Estimates from a network trained on simulations for known or invented materials (not simulated directly)

We ran ML-r²SCAN on the (010) surface of CuHg2ScS4 (Pmn21) and found that its ionization potential is 5.72 eV.

We ran ML-HSE06+SOC on an In₀.₁₂₅Al₀.₃₇₅Ga₀.₅N/InₓAl₁₋ₓN (x = 0.125) heterostructure (substrate: ZnO(101̄0)) (remark: this method failed a lab check) and found that its barrier height for electrons going from In₀.₁₂₅Al₀.₃₇₅Ga₀.₅N to In₀.₁₂₅Al₀.₈₇₅N is 0.49 eV.